formula  symmetry  method  conduction-band effective mass [m0]
monoclinic Ni4Cu2Ca9H6O12  #4  ML-r2SCAN  7.1
tetragonal Pb3Zr2Hf4O15  #88  ML-r2SCAN  0.79
triclinic Ag3CsF6  #1  ML-r2SCAN  3.5
C10H16N10OS2  P-1  ML-r2SCAN+rVV10  6.7
orthorhombic InZnCdOF5  #35  ML-r2SCAN+rVV10, without spin-orbit coupling, over all directions  0.39
triclinic TlLa6As3S14  #2  ML-HSE06 with spin-orbit coupling where it matters, over all directions  1.66
cubic BiK2Cs  #225  ML-r2SCAN+rVV10  0.132
tetragonal BeZn2CdTe4  #111  ML-r2SCAN+rVV10  0.195
trigonal TiYbSbO6  #149  ML-r2SCAN  22.6
rhombohedral LaIn3B4O12  #155  ML-r2SCAN  0.52
CoScTe  F-43m  ML-HSE06  1.51
C24H18Br6O2  P-1  ML-r2SCAN+rVV10  5.1
monoclinic Ca4Sr6O13  #12  ML-r2SCAN+U  1.14
rhombohedral As2Te2O9  #167  ML-r2SCAN  0.88
monoclinic UFrO3F  #11  ML-r2SCAN  28
K4SrAs2Se8  Ibam  ML-r2SCAN+rVV10  0.75
monoclinic Cu7Ba5K7O12  #12  ML-r2SCAN+U  1.06
orthorhombic Mg21Gd2Si7O38  #61  ML-r2SCAN, without spin-orbit coupling, over all directions  6.6
SrHg2Cl6  P-31m  ML-r2SCAN+rVV10  0.49
orthorhombic RbCsAs3  #69  ML-r2SCAN+rVV10  0.67
tetragonal C13H12N2O  #119  ML-r2SCAN+rVV10  4.9
K3DySb2S8  R-3m  ML-r2SCAN+rVV10  0.50
cubic Sr4LiB3As6  #229  ML-r2SCAN  0.55
tetragonal Pt2Y2O5Se2  #79  ML-r2SCAN+rVV10, without spin-orbit coupling, over all directions  0.56
monoclinic C9H12O5  #4  ML-r2SCAN+rVV10  7.7
tetragonal W2Y2O7  #88  ML-r2SCAN+U  1.54
monoclinic C6H4Cl2O2S  #14  ML-r2SCAN+rVV10  5.0
triclinic Cr8H15C8N3O6  #1  ML-r2SCAN+rVV10, without spin-orbit coupling, over all directions  7.4
cubic double perovskite WMgPb2O6  -  ML-HSE06 with spin-orbit coupling where it matters, over all directions  0.84
monoclinic Cr5FrS8  #12  ML-r2SCAN  2.16
monoclinic C3H5Cl5O3Zn  #9  ML-r2SCAN+rVV10  10.4
KBiW2O8  I-4  ML-r2SCAN  1.70